Values estimated by a neural network.

When Ta(111)/single-layer SnSe is calculated with ML-r2SCAN+rVV10 with HSE06 band edges (remark: this method failed a lab check), the Ec − EF at the interface is 0.8 eV.
We ran ML-r2SCAN+rVV10 with HSE06 band edges on Ru(0001)/single-layer InSe (remark: this method failed a lab check) and found that its Ec − EF at the interface is 0.5 eV.
We ran ML-r2SCAN+rVV10 with HSE06 band edges on Re(0001)/single-layer phosphorene (remark: this method failed a lab check) and found that its Ec − EF at the interface is 0.5 eV.
We ran ML-r2SCAN+rVV10 with HSE06 band edges on MoSi2(110)/single-layer GaTe (remark: this method failed a lab check) and found that its Ec − EF at the interface is 0.5 eV.
When Au(100)/single-layer HfS2 is calculated with ML-r2SCAN+rVV10 with HSE06 band edges (remark: this method failed a lab check), the Ec − EF at the interface is 0.3 eV.
When Ir(111)/single-layer HfSe2 is calculated with ML-r2SCAN+rVV10 with HSE06 band edges (remark: this method failed a lab check), the Ec − EF at the interface is 0.4 eV.
We ran ML-r2SCAN+rVV10 with HSE06 band edges on HfN(100)/single-layer WSSe (S side down) (remark: this method failed a lab check) and found that its Ec − EF at the interface is 0.4 eV.
When CoSi2(110)/single-layer SnSe is calculated with ML-r2SCAN+rVV10 with HSE06 band edges (remark: this method failed a lab check), the Ec − EF at the interface is 0.9 eV.
When Td-MoTe2/single-layer SnSe is calculated with ML-r2SCAN+rVV10 with HSE06 band edges (remark: this method failed a lab check), the Ec − EF at the interface is 1.4 eV.
We ran ML-r2SCAN+rVV10 with HSE06 band edges on monolayer InSe on NiSi2(110) (remark: this method failed a lab check) and found that its Ec − EF at the interface is 0.5 eV.
When HfSiS/single-layer MoSSe (Se side down) is calculated with ML-r2SCAN+rVV10 with HSE06 band edges (remark: this method failed a lab check), the Ec − EF at the interface is 1.2 eV.
We ran ML-r2SCAN+rVV10 with HSE06 band edges on monolayer GaS on CoSi2(111) (remark: this method failed a lab check) and found that its Ec − EF at the interface is 1.6 eV.
When monolayer GeSe on As(01-12) is calculated with ML-r2SCAN+rVV10 with HSE06 band edges (remark: this method failed a lab check), the Ec − EF at the interface is 1.2 eV.
When CoSi2(110)/single-layer antimonene is calculated with ML-r2SCAN+rVV10 with HSE06 band edges (remark: this method failed a lab check), the Ec − EF at the interface is 0.8 eV.
We ran ML-r2SCAN+rVV10 with HSE06 band edges on monolayer h-BN on Fe(100) (remark: this method failed a lab check) and found that its Ec − EF at the interface is 1.8 eV.
We ran ML-r2SCAN+rVV10 with HSE06 band edges on Pd(110)/single-layer ZrS3 (remark: this method failed a lab check) and found that its Ec − EF at the interface is 0.5 eV.